CaCdCo$_2$F$_8$ (space group P2/m); ML-r²SCAN+U; predicted minimum direct energy gap: 3.6 eV
Rb$_6$InAu$_6$F$_{27}$ (space group P2$_1$/c); ML-HSE06; predicted minimum direct energy gap: 4.2 eV
BiI3 (space group Pm-3m); ML-r²SCAN+U; predicted minimum direct energy gap: 2.3 eV
BaLaCuAcO$_5$ (space group P4mm); ML-HSE06; predicted minimum direct energy gap: 3.2 eV
UO3 (space group P4/nmm); ML-r²SCANh; predicted minimum direct energy gap: 3.0 eV
C$_6$H$_4$CaCl$_2$O$_5$ (space group P2$_1$/c); ML-HSE06; predicted minimum direct energy gap: 4.4 eV
K$_3$GaNb$_2$O$_8$ (space group P$\bar{3}$m1); ML-HSE06; predicted minimum direct energy gap: 6.0 eV
YCu(SO$_4$)$_2$ (space group C2/m); ML-r2SCAN; predicted minimum direct energy gap: 2.9 eV
Y$_4$Ga$_3$MoN$_9$ (space group P3$_2$); ML-r2SCAN; predicted minimum direct energy gap: 2.2 eV
Hf$_2$N$_2$S (space group P6$_3$/mmc); ML-r²SCANh; predicted minimum direct energy gap: 3.0 eV
Pr7AlNb8O32 (space group C2); ML-r2SCAN (remark: 4f levels left out); predicted minimum direct energy gap: 4.1 eV
Sr$_2$CdSi$_2$O$_7$ (space group P$\bar{4}$2$_1$m); ML-r2SCAN; predicted minimum direct energy gap: 4.3 eV
C$_6$H$_{14}$Cl$_4$N$_4$ (space group Pnnm); ML-HSE06; predicted minimum direct energy gap: 4.9 eV
Ca$_2$N$_2$Se (space group Immm); ML-HSEsol; predicted minimum direct energy gap: 1.6 eV
Cs$_2$LiMn$_2$V$_2$F$_{12}$ (space group Fm$\bar{3}$m); ML-HSE06; predicted minimum direct energy gap: 3.5 eV
Cu$_6$TiO$_8$ (space group R$\bar{3}$); ML-r²SCAN+U+rVV10; predicted minimum direct energy gap: 1.4 eV